We used a machine-learned model to estimate what the named method would give for every value below; these are not calculations or measurements. Some random noise has been added.

With ML-r2SCAN meta-GGA, the segregation energy (best interface site versus semiconductor bulk, negative values favour pile-up) for the Na_i defect at the plane of contact between GdSi2 and Ge(100) (remark: an idealized interface) is about -1.2 eV.
We report the ML-HSE06 hybrid DFT binding energy of the complex (positive = bound) for neutral pair from neutral constituents for C on Ge's site next to interstitial F in rutile GeO2 (P42/mnm) as about 2.89 eV.
When Nb on the Ge site complexed with Sc on the Ge site in zinc-blende SiGe (an ordered alloy) is treated with ML-HSE06 hybrid DFT, the binding energy (positive if they attract) (between neutral defects) is 1.6 eV.
For Ge containing the Cl interstitial attached to the vacancy-dopant cluster Ga4V, we find the ML-HSE06 hybrid DFT capture energy (drop in energy on adding one neutral interstitial to the neutral cluster) to be 5.35 eV.
The ML-HSE06 hybrid DFT functional places the pairing energy (neutral defects, energy cost of separating the pair) for an Ag interstitial adjacent to a substitutional W dopant in diamond cubic elemental silicon (Fd-3m) at about 3.27 eV.
Property: interfacial dopant segregation energy; system: Ga on the Ge sublattice at the interface of Ge(100) with an overlayer of Er3Si5 (remark: an idealized interface); ML-r2SCAN meta-GGA value: -0.8 eV.
System: Cd(0001)/RhSi(001) with H at a dose of 1.1e15 cm^-2 between film and substrate (remark: this method has passed no lab check, and failed one on pairs that react); functional: ML-r²SCAN+rVV10; relaxed work of separation (impurity left on the energetically preferred surface): 0.9 J m-2.
If ML-HSE06 hybrid DFT is used for a Si_B-Ti_i pair in zinc-blende boron arsenide, the resulting binding energy (positive if they attract) (between neutral defects) is 0.6 eV.
